## terbium manganese boride (TbMn4B4) (P4_2/nmc, #137)
ML-DFT-r2SCAN results
bulk modulus B0: 167 GPa

## Y3CoNi2 (Pnma)
ML-DFT-r2SCAN results
bulk modulus B0: 73 GPa

## Ir-Sr-Bi compound Ir4SrBi2 (R-3m, #166)
ML-r2SCAN+rVV10 results
bulk modulus B0: 90 GPa

## barium gallium germanide (Ba8GaGe2) (C2/m, #12)
ML-DFT-r2SCAN results
bulk modulus B0: 15.5 GPa

## Ca8MnIn2N8 (C2/m)
ML-DFT-r2SCAN results
bulk modulus B0: 83 GPa

## CsF6FrInK (Cmc2_1, #36)
ML-DFT-r2SCAN results
bulk modulus B0: 30.8 GPa

## Li-Mn-Ni-Pt compound Li6Mn4Ni2Pt13 (I4mm, #107)
ML-DFT-r2SCAN results
bulk modulus B0: 150 GPa

## niobium rhodium selenide (NbRh5Se) (Amm2, #38)
ML-r2SCAN+rVV10 results
bulk modulus B0: 207 GPa

## Y2AgCuSi4 (Amm2)
ML-DFT-r2SCAN results
bulk modulus B0: 104 GPa

## BIn3O6 (Pnma, #62)
ML-DFT-r2SCAN results
bulk modulus B0: 175 GPa

## lead ytterbium zirconium oxide (PbYb2ZrO6) (R3, #146)
ML-DFT-r2SCAN results
bulk modulus B0: 137 GPa

## C3H5NO2TeZn (P212121)
ML-r2SCAN+rVV10 results
bulk modulus B0: 21.2 GPa